formula; symmetry; system; theory; remark; result
Mo impurity in Ni at T = 650 K; -; -; ML-r2SCAN meta-GGA; -; free energy of segregation to grain boundaries -0.28 eV
Sr2AlZn7; P-4m2; -; ML-r2SCAN meta-GGA; -; plasma frequency 5.74 eV
TlAs4O6Br; P6/mmm; -; ML-r2SCAN+rVV10; -; hole mass 1.22 m_e
YMgTa3Si3; I-43m; (110) surface; ML-r2SCAN meta-GGA; -; work function 3.65 eV
BaB4O6F2; Cc; -; ML-r2SCAN meta-GGA; -; bulk modulus 38.8 GPa
non-crystalline Sb48Se23Te19Ga10; -; -; ML-r2SCAN+D3; a learned potential made the glass; formation energy -0.13 eV/atom
CaSi(NbO4)2; C2/m; -; ML-r2SCAN0; -; static dielectric constant 14.5
non-crystalline SiO2-TiO2 (48 mol% TiO2, balance SiO2); -; -; ML-r2SCAN with HSE06's shift; "a learned potential made the glass; this method failed a lab check"; estimated Tauc gap 4.55 eV
Yb2Sn; C222; -; ML-r2SCAN meta-GGA; -; bulk modulus 38.8 GPa
La5Si2O8(SeO3)3F; P-1; F-on-O antisite, Δμ at the growth limit of lowest defect ΔHf; ML-r2SCAN with HSE06 band edges; further charges may be stable; formation energy with Fermi level in mid gap 1.18 eV
Mg2ZnY2; P3m1; -; ML-HSE06 hybrid DFT; -; estimated band gap 0.00 eV
cubic ZrO2(110)/orthorhombic Sr3SiO(010) interface, coincidence cell 3; -; -; ML-r2SCAN+rVV10 with HSE06 band edges; -; valence offset (film less substrate) -4.37 eV
olivine-type Mg2GeSe4; -; Se-on-Ge antisite, Δμ at the growth limit of lowest defect ΔHf; ML-r2SCAN with HSE06 band edges; further charges may be stable; formation energy with Fermi level in mid gap 1.72 eV
non-crystalline Si0.57Y0.32Ta0.11O1.07N0.55; -; -; an ML model of a learned potential; -; density 4.31 g/cm³
non-crystalline Te47Ge27Sb26; -; -; ML-r2SCAN+rVV10; a learned potential made the glass; formation energy 0.06 eV/atom
(1 0 0) Co3Te4 surface; C2/m; -; an ML model of the study of adsorption in HSE06 (starting from r2SCAN's structures); -; adsorption energy of Cl by HSE06 -0.17 eV
β-In0.5Al0.5GaO3/β-Ga1.5Al0.5O3 heterojunction, (−201) orientation, at the in-plane lattice constant of β-Ga2O3; -; -; an ML model of a dielectric-dependent hybrid with spin–orbit coupling; this method failed a lab check; hole barrier from the first layer into the second 0.42 eV
β-Ga1.5Al0.5O3/β-In0.5Al1.5O3 heterojunction, (001) orientation, at the in-plane lattice constant of β-Al0.25Ga1.75O3; -; -; an ML model of a dielectric-dependent hybrid with spin–orbit coupling; this method failed a lab check; electron barrier from the first layer into the second 0.39 eV
interface between K(110) and matlockite-type LaOBr(001); -; -; ML-r2SCAN+rVV10 with HSE06 band edges; -; electron barrier 0.28 eV
Pb3Mo on amorphous HfO2; -; -; ML-r2SCAN meta-GGA; a learned potential made the glass; unrelaxed work of separation 0.31 J/m²
La2Zn4PdZr3; P-4m2; -; ML-r2SCAN meta-GGA; -; bulk modulus 81 GPa
non-crystalline ZrO2-Bi2O3-GeO2 (molar ratio 70.5:13.6:15.9); -; -; ML-r2SCAN meta-GGA; a learned potential made the glass; static dielectric constant 22.0
Ni16O15(OH)2; P-1; -; ML-r2SCAN+U; -; hole mass 3.3 m_e
LaMg2Si3Pd3Pt2; Amm2; -; ML-r2SCAN meta-GGA; -; estimated band gap 0.00 eV